Neural-network predictions for known or invented materials (not first-principles results):

Sc3HgS (space group Pnma), (111) surface / ML-r²SCAN+rVV10 / work function 3.21 eV
Ca4ZrTa3N8 (space group R-3m), (0001) surface / ML-LDA / work function 3.44 eV